However they are worded, all statements below give machine-learned estimates of the named method's results, not calculations or measurements. Some random noise has been added.

The defect-pair binding energy for MgO (Fm-3m) containing In occupying one Mg site and C substituting for O as nearest neighbours (remark: all defects neutral), according to estimated HSE06, is 5.6 eV.
The estimated HSE06 prediction for the pair binding energy of the H_O substitutional defect and one Zr atom in place of a host Sn atom in adjacent positions in the litharge-type SnO lattice (remark: all defects neutral) is -0.6 eV.
The binding energy (energy released when two neutral defects form a neutral pair) obtained with estimated HSE06 for Sb on the O sublattice adjacent to an interstitial Pd atom in α-Al2O3 is 5.5 eV.
Checked the estimated HSE06 binding energy (energy released when two neutral defects form a neutral pair) for F at an interstitial site in the first coordination shell of substitutional H on the O site in polar orthorhombic HfO2 and got about 3.0 eV.
